Every entry in this file is a machine-learned estimate of what the listed functional would return, not a calculated or measured result. Some random noise has been added.

As for the 1NN complex of the Zn_i defect with interstitial Nb in Ge (Fd-3m), the pair binding strength (energy by which the neutral pair lies below its separate neutral constituents) with ML-predicted HSE06 comes out at 0.8 eV.
With the ML-predicted HSE06 functional, the interstitial binding energy (relative to the existing neutral cluster and a distant neutral interstitial, positive if bound) for Cr at an interstitial site added to a cluster of one Sn substituted next to a vacancy in Ge works out to about 2.90 eV.
For the defect-pair binding energy (all species neutral, positive for attraction) for a pair of adjacent defects in SiGe comprising Hf occupying one Ge site and the F interstitial, the ML-predicted HSE06 value is about 1.9 eV.
When a single Cu interstitial held at the dopant-decorated vacancy N4V in germanium is treated with ML-predicted HSE06, the capture energy (drop in energy on adding one neutral interstitial to the neutral cluster) is about 1.4 eV.
Entry for the complex formed when the B interstitial joins the CV cluster in Ge: ML-predicted HSE06 interstitial detachment energy (cost of moving the added interstitial far from the cluster, all species neutral) = about 5.27 eV.
